Estimated by a model fitted to DFT

monoclinic ZrO2, first-neighbour pair formed by Mo at a site normally held by Zr and a vacancy left by a missing O atom by ML-estimated HSE06 (remark: shallow levels aren't counted) → E(-1/-2) − E_VBM 4.78 eV
theta-Al2O3 [C2/m], arsenic substituting for aluminum next to silicon replacing an aluminum atom by estimated HSE06 (remark: shallow levels aren't counted) → position of the +3/+2 level above the VBM 2.57 eV
monoclinic HfO2 [P21/c], single Hf vacancy next to the Br_O substitutional defect by surrogate HSE06 (remark: shallow levels aren't counted) → transition level above valence band (+1/-1) 1.74 eV
4H-SiC, extra Co atom between lattice sites and Al at a site normally held by Si on neighbouring sites by ML-HSE06 (remark: shallow levels aren't counted) → ε(+1/0) above the valence band maximum 1.2 eV
monoclinic Ga2O3, vanadium at an interstitial site next to substitutional Sc on the Ga site by ML-estimated HSE06 (remark: shallow levels aren't counted) → donor level (1+/0) above Ev 3.91 eV
c-Si, Al_Si-Ga_Si complex by surrogate HSE06 (remark: shallow levels aren't counted) → position of the -1/-2 level above the VBM 0.85 eV